a-Hf0.89La0.11O1.945 by ML-r²SCAN (remark: a learned potential made the glass) => dielectric constant κ (static) 19.8
a-Zr0.41Ba0.26B0.18P0.15O1.725 by ML-r²SCAN (remark: a learned potential made the glass) => dielectric constant κ (static) 13.2